Calculated results with some random noise added

We ran approximate HSE06 on substitutional N on the O sublattice paired with N replacing an O atom in polar orthorhombic HfO2 and found that its reaction energy gain for N_O(+1) + N_O(+2) → N_O–N_O(+3) is 3.42 eV.
We ran approximate HSE06 on B on Si's site next to Ge on Si's site in diamond cubic Si and found that its fixed-charge binding energy (q = -1) is -0.18 eV.
We ran approximate HSE06 on an extra, interstitial O atom beside an extra, interstitial C atom in 4H-SiC and found that its reaction energy gain for C_i(-1) + O_i(0) → C_i–O_i(-1) is 2.3 eV.
When Sn in place of one Ga atom beside Li substituting for Ga in β-Ga2O3 is calculated with approximate HSE06, the binding energy of the +1 complex is 0.51 eV.
When the Al_Zn-S_O complex in wurtzite ZnO is calculated with approximate HSE06, the reaction energy gain for Al_Zn(+1) + S_O(0) → Al_Zn–S_O(+1) is -0.49 eV.
We ran approximate HSE06 on the C_O-Ga_Al pair in α-Al2O3 and found that its binding energy associated with C_O(-2) + Ga_Al(0) → C_O–Ga_Al(-2) is 0.86 eV.
When a nearest-neighbor pair of substitutional Li on the Ga sublattice and substitutional B on the Ga sublattice in wurtzite GaN is calculated with approximate HSE06, the binding energy (attraction positive) for B_Ga(0) + Li_Ga(-2) → B_Ga–Li_Ga(-2) is 0.43 eV.